# Machine-learning estimates for possibly hypothetical materials (not calculations)

Si₀.₀₆₂₅Ge₀.₉₃₇₅/Si₀.₀₃₁₂₅Ge₀.₉₆₈₇₅ heterojunction, (001) orientation, at the in-plane lattice constant of Si₀.₆₈₇₅Ge₀.₃₁₂₅ by ML-HSE06 with spin–orbit coupling (remark: this method failed a lab check) → VBO (Si₀.₀₆₂₅Ge₀.₉₃₇₅ − Si₀.₀₃₁₂₅Ge₀.₉₆₈₇₅) 0.0 eV
In₀.₀₆₂₅Al₀.₉₃₇₅Sb/AlAs₀.₀₆₂₅Sb₀.₉₃₇₅ heterojunction, (110) orientation, at the in-plane lattice constant of GaSb by ML-HSE06 with spin–orbit coupling (remark: this method failed a lab check) → VBO (In₀.₀₆₂₅Al₀.₉₃₇₅Sb − AlAs₀.₀₆₂₅Sb₀.₉₃₇₅) 0.1 eV
In0.375Ga0.625As0.5625Sb0.4375/InAs0.8125Sb0.1875 on GaSb(001) by ML-HSE06 with spin–orbit coupling (remark: this method failed a lab check) → VBO (In₀.₃₇₅Ga₀.₆₂₅As₀.₅₆₂₅Sb₀.₄₃₇₅ − InAs₀.₈₁₂₅Sb₀.₁₈₇₅) 0.2 eV
AlSb/CdS₀.₉₃₇₅Se₀.₀₆₂₅ heterojunction, (001) orientation, at the in-plane lattice constant of In₀.₂₅Al₀.₇₅Sb by ML-HSE06 with spin–orbit coupling (remark: this method failed a lab check) → VBO (AlSb − CdS₀.₉₃₇₅Se₀.₀₆₂₅) 1.3 eV